Compound  Symmetry  Case  Theory  Remark  Result
HfNiAl  P6̄2m  -  ML-r²SCAN, quasi-harmonic to first order  -  direction-averaged linear expansion coefficient αL(300 K) computed with the r2SCAN functional 9.1 ppm/°C
KTlS  P2₁/m  Csᵢ  an ML model of the study of a defect (r²SCAN+rVV10, against HSE06's band edges)  further charges may be stable  formation energy of the defect with the Fermi level at mid-gap, under growth conditions that favour it 1.90 eV
YAg/ZnO(101̄0)  -  -  ML-r2SCAN meta-GGA  -  interface energy -4.49 J/m²
P63/mmc Zr3Al3C5(0001) on Cmcm CaAg(111)  -  -  ML-r²SCAN+rVV10  this method failed a lab check  ideal work of separation 1.87 J/m²
Hf₂Ga₆Cu₇Ag₅  P2₁/m  -  ML-r2SCAN meta-GGA  -  plasma energy ħω_p 3.98 eV
Mo₄Pt₄S₃O₉  C2/m  -  ML-HSE06 hybrid DFT  -  estimated energy gap 0.07 eV
Sr₂Zn₂O₂SeS  P3m1  Eu_Sr, in the growth that favours it most  ML-r²SCAN with HSE06 band edges  further charges may be stable  formation energy with the Fermi level at midgap 0.27 eV
Ba₂ZnO₃  P3̄m1  -  ML-r2SCAN meta-GGA  -  static dielectric constant 20.6